Estimates for ideal, clean interfaces

crystal & functional & remark & result \\
\hline
Fm-3m SrS(100) on P213 FeSi(110) & estimated r2SCAN+rVV10 & - & work of interfacial separation 0.83 J m⁻² \\
film of Cr$_2$AlC (10$\bar{1}$0) on Ta$_4$AlC$_3$ (0001) & estimated r2SCAN+rVV10 & - & work of interfacial separation 2.99 J m⁻² \\
film of Rh (100) on SrO$_2$ (001) & estimated r2SCAN+rVV10 & this method failed a lab check: work of separation & work of interfacial separation 2.38 J m⁻² \\
film of YZn (110) on YbHg (110) & estimated r2SCAN+rVV10 & - & work of interfacial separation 2.33 J m⁻² \\
P63/mmc TiSe(10-10) on F-43m BAs(110) & estimated r2SCAN+rVV10 & this method failed a lab check: work of separation & work of interfacial separation 0.83 J m⁻² \\
film of trigonal GeO$_2$ (10$\bar{1}$0) on hexagonal CuAlO$_2$ (11$\bar{2}$0) & estimated r2SCAN+rVV10 & - & work of interfacial separation 2.26 J m⁻² \\
Mg (0001)/LiAlO$_2$ (100) interface & estimated r2SCAN+rVV10 & this method failed a lab check: a work of adhesion's change between two substrates & work of separation (WoS) 0.31 J m⁻² \\
film of TiAl (101) on Ta$_2$Se (001) & estimated r2SCAN+rVV10 & - & work of interfacial separation 1.19 J m⁻² \\
film of Re (10$\bar{1}$0) on InI (010) & estimated r2SCAN+rVV10 & this method failed a lab check: work of separation & work of interfacial separation 1.36 J m⁻² \\
film of cubic antiperovskite K3AuO(100) on rhombohedral BaSnF6(10-10) & estimated r2SCAN+rVV10 & - & work of interfacial separation 0.48 J m⁻² \\
film of InBr (010) on PbCl$_2$ (100) & estimated r2SCAN+rVV10 & - & work of interfacial separation 0.23 J m⁻² \\
film of MoN (10$\bar{1}$0) on TaIr$_3$ (100) & estimated r2SCAN+rVV10 & - & work of interfacial separation 5.45 J m⁻² \\
film of 4H SiC (10$\bar{1}$0) on Y$_3$TaO$_7$ (100) & estimated r2SCAN+rVV10 & - & work of interfacial separation 2.47 J m⁻² \\
film of SiTe$_2$ (01$\bar{1}$1) on TaB$_2$ (10$\bar{1}$1) & estimated r2SCAN+rVV10 & - & work of interfacial separation 1.2 J m⁻² \\
rhombohedral BaSnF6(11-20) with a tetragonal CuAl2(101) overlayer & estimated r2SCAN+rVV10 & this method failed a lab check: work of separation & work of interfacial separation 0.45 J m⁻² \\
Sr (001)/MoN (0001) interface & estimated r2SCAN+rVV10 & this method has passed no lab check, and failed one on pairs that react & work of separation (WoS) 2.48 J m⁻² \\
film of ThP (100) on In (101) & estimated r2SCAN+rVV10 & - & work of interfacial separation 1.2 J m⁻² \\
film of K (100) on Ni$_3$Ge (100) & estimated r2SCAN+rVV10 & - & work of interfacial separation 1.28 J m⁻² \\
film of TaAs$_2$ (20$\bar{1}$) on FeNi$_3$ (110) & estimated r2SCAN+rVV10 & - & work of interfacial separation 3.34 J m⁻² \\
film of Ag (110) on FeAl$_6$ (001) & estimated r2SCAN+rVV10 & - & work of interfacial separation 2.34 J m⁻² \\
film of V$_3$Ge (100) on V (110) & estimated r2SCAN+rVV10 & - & work of interfacial separation 4.79 J m⁻² \\
film of RbCaF$_3$ (110) on MgCl$_2$ (0001) & estimated r2SCAN+rVV10 & - & work of interfacial separation 0.2 J m⁻² \\
P63/mcm Zr5Si3(10-10) on Pnma LaScO3(001) & estimated r2SCAN+rVV10 & this method failed a lab check: work of separation & work of interfacial separation 2.39 J m⁻² \\
film of SrHg (110) on NiO (100) & estimated r2SCAN+rVV10 & this method failed a lab check: work of separation & work of interfacial separation 0.85 J m⁻² \\